{"compound": "In0.375Ga0.625As0.8125Sb0.1875/Al0.5Ga0.5As0.125Sb0.875 on GaSb(001)", "method": "ML-HSE06 + spin-orbit coupling", "estimated second layer's gap [eV]": 1.16}
{"compound": "Ge4Se9", "space_group": "Pca21", "system": "C on Se's site, in the growth that favours it most", "method": "ML-r2SCAN+rVV10 with HSE06 band edges", "remark": "further charges may be stable", "formation energy with Fermi level at valence band top (charge -1) [eV]": 5.15}
{"compound": "ZrTe3O9", "space_group": "Cc", "method": "ML-r2SCAN+U and HSE06", "largest longitudinal g [mV m/N]": 92}
{"compound": "CsSrVS4", "space_group": "Pnma", "method": "ML-r2SCAN + spin-orbit coupling", "valence spin splitting [meV]": 0.00}